These calculated values have been blurred a little, so none is exact

According to approximate HSE06 hybrid DFT, B on N's site next to Si on B's site in h-BN [P63/mmc] (remark: B_N–Si_B(-3) may not be converged) has a (-/3-) transition level below the conduction band of 0.34 eV.
At the approximate HSE06 hybrid DFT level, Mg on Si's site next to interstitial K in α-quartz SiO2 [P3221] shows a binding energy Eb for EF at midgap (energy cost of separating the pair) of 2.41 eV.
At the approximate r2SCAN meta-GGA level, the S–vacancy pair moving on the N sublattice in β-trisilicon tetranitride (doubly positive) shows a migration energy (Em) for three-dimensional transport of 4.68 eV.
At the approximate r2SCAN meta-GGA level, the O–vacancy pair moving on the Si sublattice in diamond-cubic elemental silicon (net charge 0, unpaired electrons: 2) (remark: If the spin changes on the way, to 0 unpaired electrons, the barrier in r2SCAN could be as low as 1.97 eV; If the spin changes on the way, to 0 unpaired electrons, the barrier in HSE06 could be as low as 2.16 eV; In r2SCAN, in the smaller cell, this record's own spin lies at only 1.89 eV at the highest saddle of the path with 0 unpaired electrons) shows a migration energy (Em) for three-dimensional transport of 1.79 eV.
According to approximate r2SCAN meta-GGA, Pd migration by the interstitial mechanism in BeO [P63mc] (wurtzite, charge +2) has a migration energy (Em) for three-dimensional transport of 1.12 eV.
At the approximate HSE06 hybrid DFT level, substitutional Be on the Ga site adjacent to an O monovacancy in beta-gallia [C2/m, No. 12] shows a binding energy Eb for (Be(Ga)-V(O))• from Be(Ga)′ + V(O)•• (energy cost of separating the pair) of 2.03 eV.
According to approximate HSE06 hybrid DFT, substitutional Zn on the Ga site adjacent to a Ga monovacancy in zinc-blende gallium(III) arsenide (remark: Zn_Ga–v_Ga can rearrange into a lower defect; v_Ga can rearrange into a lower defect) has a binding energy Eb for (Zn(Ga)-V(Ga))′′′ from Zn(Ga)′ + V(Ga)′′ (energy cost of separating the pair) of -0.44 eV.
At the approximate r2SCAN meta-GGA level, Zn hopping between interstitial positions in zircon-type hafnium orthosilicate (doubly positive) shows an Em along [0 0 1] of 0.52 eV.
At the approximate HSE06 hybrid DFT level, interstitial O next to interstitial O in HfO2 [Pca21] shows a (2+/0) transition level below the conduction band of 4.65 eV.
According to approximate HSE06 hybrid DFT, interstitial H next to interstitial H in Si2N2O [Cmc21] has a binding energy Eb for EF at the VBM (energy cost of separating the pair) of -0.67 eV.
At the approximate r2SCAN meta-GGA level, the Mg–vacancy pair moving on the Cd sublattice in zinc-blende cadmium(II) telluride (doubly negative) shows a migration energy (Em) for three-dimensional transport of 0.81 eV.
At the approximate HSE06 hybrid DFT level, substitutional N on the O site adjacent to substitutional Y on the Ge site in α-quartz germanium oxide [P3₁21, No. 152] (remark: N_O–Y_Ge(+3) can rearrange into a lower defect; N_O–Y_Ge(+3) may not be converged; N_O–Y_Ge can rearrange into a lower defect; the host may rearrange around N_O–Y_Ge(+2); a lower state of N_O–Y_Ge(+3) may be missing) shows a (3+/2+) triple donor level above the valence band of 0.64 eV.
According to approximate HSE06 hybrid DFT, substitutional S on the N site adjacent to interstitial H in hexagonal gallium(III) nitride has a binding energy Eb for (S(N)-Hᵢ)× from S(N)• + Hᵢ′ (energy cost of separating the pair) of 1.09 eV.
According to approximate HSE06 hybrid DFT, a Si antisite on the C site adjacent to interstitial O in 4H-carborundum [P6₃mc, No. 186] (remark: the host may rearrange around Si_C–O_i(+4); Si_C–O_i(+4) may not be converged) has a binding energy Eb for EF at the VBM (energy cost of separating the pair) of 3.12 eV.
According to approximate HSE06 hybrid DFT, substitutional Sc on the Hf site adjacent to interstitial H in hafnium zirconate [Pc, No. 7] (atomically ordered alloy) has a binding energy Eb for (Sc(Hf)-Hᵢ)• from Sc(Hf)× + Hᵢ• (energy cost of separating the pair) of 0.29 eV.
At the approximate HSE06 hybrid DFT level, F on S's site next to Ti on Mo's site in 2H-MoS2 [P63/mmc] shows a (0/-) acceptor level above the valence band of 0.06 eV.
According to approximate HSE06 hybrid DFT, a substitutional As impurity adjacent to the C self-interstitial in diamond (carbon) has a binding energy Eb for neutral defects (energy cost of separating the pair) of 4.3 eV.
According to approximate HSE06 hybrid DFT, F on O's site next to Ge on La's site in hexagonal La2O3 [P-3m1] has a (2+/0) transition level below the conduction band of 2.02 eV.
At the approximate HSE06 hybrid DFT level, substitutional N on the O site adjacent to substitutional Sn on the In site in bixbyite indium sesquioxide (remark: N_O–Sn_In(+5) has rearranged away from the named sites; the host may rearrange around N_O–Sn_In(+5); N_O–Sn_In(+5) may not be converged) shows a binding energy Eb for (N(O)-Sn(In))••••• from N(O)•••• + Sn(In)• (energy cost of separating the pair) of -1.65 eV.
At the approximate HSE06 hybrid DFT level, substitutional Sb on the Si site adjacent to substitutional Sb on the Si site in zinc-blende SiGe [F4̄3m, No. 216] (atomically ordered alloy) shows a binding energy Eb for EF at the VBM (energy cost of separating the pair) of -0.35 eV.
According to approximate HSE06 hybrid DFT, an O monovacancy adjacent to interstitial H in rhombohedral lanthanum aluminum oxide [R3̄c, No. 167] has a binding energy Eb for (V(O)-Hᵢ)••• from V(O)•• + Hᵢ• (energy cost of separating the pair) of -0.29 eV.
At the approximate HSE06 hybrid DFT level, substitutional Li on the Zn site adjacent to a Zn monovacancy in wurtzite zinc(II) oxide [P6₃mc, No. 186] (remark: a level of Li_Zn(0) may be missing; Li_Zn probably holds its hole too weakly here) shows a binding energy Eb for neutral defects (energy cost of separating the pair) of 1.06 eV.
According to approximate r2SCAN meta-GGA, Cu migration by the vacancy mechanism in Au [Fm-3m] (fcc, on Au's site, paired with a vacancy of Au) has a migration energy (Em) for three-dimensional transport of 0.22 eV.
At the approximate r2SCAN meta-GGA level, B migration by the interstitial mechanism in AlAs [F-43m] (zinc-blende, charge +1) shows a migration energy (Em) for three-dimensional transport of 0.16 eV.
According to approximate HSE06 hybrid DFT, F on O's site next to N on O's site in rutile SnO2 [P42/mnm] (remark: F_O–N_O(+5) may not be converged; the host may rearrange around F_O–N_O(+5); N_O(+4) may not be converged; the host may rearrange around N_O(+4)) has a binding energy Eb for (F(O)-N(O))••••• from F(O)• + N(O)•••• (energy cost of separating the pair) of -1.33 eV.
At the approximate HSE06 hybrid DFT level, substitutional La on the Al site adjacent to interstitial H in alpha-aluminium oxide shows a binding energy Eb for (La(Al)-Hᵢ)• from La(Al)× + Hᵢ• (energy cost of separating the pair) of 0.19 eV.
At the approximate HSE06 hybrid DFT level, substitutional La on the Zr site adjacent to an O monovacancy in monoclinic zirconium oxide [P2₁/c, No. 14] shows a binding energy Eb for neutral defects (energy cost of separating the pair) of 3.69 eV.
At the approximate HSE06 hybrid DFT level, Al on Ti's site next to F on O's site in anatase TiO2 [I41/amd] shows a binding energy Eb for EF at the CBM (energy cost of separating the pair) of 0.19 eV.
At the approximate HSE06 hybrid DFT level, substitutional Sn on the In site adjacent to a Zn antisite on the Ga site in indium gallium zinc oxide [P2/m, No. 10] (atomically ordered alloy) shows a (+/0) donor level above the valence band of 0.14 eV.
At the approximate r2SCAN meta-GGA level, Ru migration by the interstitial mechanism in YOF [R-3m] (rhombohedral, charge +2) (remark: r2SCAN's barrier changed by +0.42 eV from the smaller supercell to the larger, so it may not be converged in the cell's size; In r2SCAN the search met a form with two or more host atoms on other elements' sites, 3.0 eV under the path's top; If the spin changes on the way, to 2 unpaired electrons, the barrier in r2SCAN could be as low as 4.18 eV; If the spin changes on the way, to 2 unpaired electrons, the barrier in HSE06 could be as low as 4.18 eV) shows an Em in the (0 0 1) plane of 5.04 eV.
At the approximate HSE06 hybrid DFT level, substitutional S on the N site adjacent to a N monovacancy in wurtzite aluminium nitride [P6₃mc, No. 186] shows a (+/0) donor level above the valence band of 3.62 eV.
According to approximate r2SCAN meta-GGA, the Be–vacancy pair moving on the Ga sublattice in zinc-blende gallium(III) antimonide (net charge -4) (remark: The guest and the vacancy have formal charges of one sign, so they may repel, and be kept together only by the definition) has a migration energy (Em) for three-dimensional transport of 1.77 eV.